Properties predicted by machine learning for real and hypothetical materials (not calculations).

[ML-r2SCAN+rVV10] amorphous Fe55Si18Ta14Ti13 oxide (remark: a learned potential made the glass): dens. = 4.93 g/cm3
[ML-r2SCAN+rVV10 with HSE06 band edges] Sb(0001)–TiO2(100) (rutile structure) interface: n-type barrier height = 0.34 eV
[ML-r2SCAN] Al4Te3Th2Zr2 in Cmmm, #65, (130)-oriented surface: surface formation energy = 0.84 J m-2
[ML-r2SCAN+U] NaPb2IO6 in P21/c, neutral O vacancy, O-rich: ΔE_f = 1.86 eV
[ML-r2SCAN] N2STi8 in C2/m, #12, (11-1)-oriented surface: surface formation energy = 2.11 J m-2
[ML-r2SCAN+rVV10] glassy Ga10Bi7Se83 (remark: a learned potential made the glass): E = 16.5 GPa
[ML-r2SCAN+rVV10 with HSE06 band edges] hexagonal MoSe2(0001) covered by cubic Cu3TaSe4(110): hole barrier from the film into the substrate = 0.46 eV
[ML-r2SCAN with HSE06 band edges] Ga2AsP in P-4m2, P on Ga's site, in the growth that favours it most (remark: further charges may be stable): formation energy with the Fermi level at midgap = 2.08 eV
[ML-r2SCAN] AlCu4Ho in Cmmm, #65 (remark: 4f levels left out): predicted band gap E_g = 0.00 eV
[ML-r2SCAN] Be4NdO10Y3 in P1, #1 (remark: without LO-TO splitting): highest phonon wavenumber at q = 0 (without LO–TO splitting) = 914 1/cm
[ML-r2SCAN] Ni3Si2Th in Imma, #74, neutral vacant Si site, Si-rich: ΔE_f = 2.24 eV
[ML-HSE06 on a learned potential's paths] BeCu4S8Sn2Zn in P-42m, #111, Cu diffusing interstitially, ion charge: 1, path: the easiest: migration energy barrier = 0.16 eV
[ML-r2SCAN+rVV10] glassy Si0.9Zr0.1O1.172N0.552 (remark: a learned potential made the glass): energy of formation ΔE_f = -2.32 eV/atom
[ML-HSE06] BaCuP3Si2 in P21/m, #11, P-site Ge (remark: further charges may be stable): (0/−1) thermodynamic transition level above the valence band edge = 0.44 eV
[ML-r2SCAN] MoSi6V2 in C222, #21: ΔE_f = -0.43 eV/atom
[ML-r2SCAN+U] CsF6O6Se2Y3 in P-3m1, #164: K_0 = 50.8 GPa